- YScS₃ in #40: ML-r²SCAN, without spin-orbit coupling, averaged at 300 K, over all directions mean hole mass 0.71 mₑ
- ZnBe₃Se₄ in #215, fluorine atom occupying a selenium lattice site: an ML model of the study of a defect (r²SCAN, against HSE06's band edges, with one trapped carrier's self-interaction removed) (remark: further charges may be stable) defect's formation energy in mid-gap, under the growth that favours it 2.12 eV
- Li₂PbCd₁₃S₁₆ in #121: ML-DFT-r2SCAN formation energy -0.81 eV per atom
- non-crystalline Sr₀.₄₅Si₀.₃₉Zn₀.₁₆O₁.₀₂₈N₀.₂₄₁: ML-r²SCAN+rVV10 (remark: a learned potential made the glass) density 3.99 g/cm³
- SrGeF6 in R-3, (01-12) surface: ML-r²SCAN+rVV10 ionization energy 9.72 eV
- Y₆NpAs₂S₃ in #29: ML-DFT-r2SCAN plasma frequency 1.85 eV
- Ba₂NiCo₃ in #63: ML-DFT-r2SCAN predicted band gap 0.00 eV
- β-Al₁.₂₅In₀.₅Ga₀.₂₅O₃/β-Ga₂O₃ heterostructure, pseudomorphic on β-AlGaO₃(010): an ML model of a dielectric-dependent hybrid + SOC (remark: this method failed a lab check) electron barrier from the first layer into the second -0.34 eV
- HfFeRhAl in #216: ML-DFT-r2SCAN hole mass 0.312 m_e
- LaY3IrPd2Pt in P3: ML-DFT-r2SCAN predicted band gap 0.00 eV
- CrTi on hafnium oxide: ML-DFT-r2SCAN (remark: a learned potential made the glass; this method failed a lab check) effective work function 3.60 eV
- BaZn3O4 in P21: ML-DFT-r2SCAN formation energy -1.92 eV per atom
- BaWO₄ in #88: ML-DFT-r2SCAN electronic permittivity by r2SCAN 3.24
- KSr7Ni8F40 in P-421m, (100) surface: ML-DFT-r2SCAN surface energy 0.47 J/m²
- Mo(SeO₄)₂ in #2: ML-r²SCAN+U+rVV10 shear modulus 18.9 GPa
- amorphous Al39Hf33Ga28 oxide: ML-DFT-r2SCAN (remark: a learned potential made the glass) static dielectric constant 12.7
- La₂MgPbO₆ in #14, neutral oxygen vacancy defect, oxygen-rich environment: ML-DFT-r2SCAN formation energy 2.93 eV
- Si₂Ni₅SnPd in #20: ML-DFT-r2SCAN bulk modulus 189 GPa
- PtPdSe in #14: ML-DFT-r2SCAN bulk modulus 137 GPa
- In0.1875Al0.125Ga0.6875P/GaAs0.4375P0.5625 on InP(001): ML-HSE06 + SOC (remark: this method failed a lab check) hole barrier from the first layer into the second -0.24 eV
- Li₃NbSe₄ in #62: ML-r²SCAN+rVV10 predicted band gap 2.17 eV
- CaPt₆Ga₄ in #9: ML-DFT-r2SCAN formation energy -0.79 eV per atom
- InSb in #216, antimony interstitial: ML-r²SCAN+rVV10 with HSE06 band edges (remark: further charges may be stable) transition level above valence band (0/-1) 0.48 eV
- NbMoPt₄ in #47: ML-DFT-r2SCAN bulk modulus 282 GPa